Estimates for ideal, clean interfaces

When tetragonal Co<sub>2</sub>B(101)/α-MoGe<sub>2</sub>(001) is calculated with ML-estimated r2SCAN+rVV10, the work of separation is 3.71 J/m².